Properties predicted by machine learning for known or invented materials.

| crystal | theory | remark | electron tunneling barrier [eV] |
|---|---|---|---|
| amorphous Si0.6Pr0.4O1.8 on monolayer WSe2 | ML-r2SCAN with hybrid band edges | a learned potential made the glass; this method failed a lab check; 4f levels left out | 2.24 |
| amorphous Hf0.6Ge0.4O2 on InP | ML-r2SCAN with hybrid band edges, after melting in r2SCAN | this method failed a lab check | 2.32 |
| a-Dy0.8In0.2O2.06N0.23/gallium nitride | ML-r2SCAN with hybrid band edges | a learned potential made the glass; this method failed a lab check; 4f levels left out | 0.80 |
| amorphous Si0.9La0.1O1.67N0.19 on InP | ML-r2SCAN with hybrid band edges | a learned potential made the glass; this method failed a lab check | 4.06 |
| amorphous Si0.7Ta0.3O2.15 on Ge7Sn | ML-r2SCAN with hybrid band edges | a learned potential made the glass; this method failed a lab check | 3.03 |
| amorphous Mg1O0.86N0.1 on SiGe3 | ML-r2SCAN with hybrid band edges | a learned potential made the glass; this method failed a lab check | 1.46 |
| a-Ca0.6Ta0.4O1.6/silicon | ML-r2SCAN with hybrid band edges | a learned potential made the glass; this method failed a lab check | 1.39 |
| a-Hf0.6Er0.4O1.8/gallium nitride | ML-r2SCAN with hybrid band edges | a learned potential made the glass; this method failed a lab check; 4f levels left out | 1.76 |